Surrogate-model predictions

Ca(001) on ZrSi(111) (FeB structure); ML-estimated r2SCAN+rVV10 (remark: this method has passed no lab check, and failed one on pairs that react); work of separation: 1.78 J m-2
Pmc21 AlGaN2(010) [wurtzite (10-10)] on Pnma SrCaGe(100); ML-estimated r2SCAN+rVV10; work of separation: 1.77 J m-2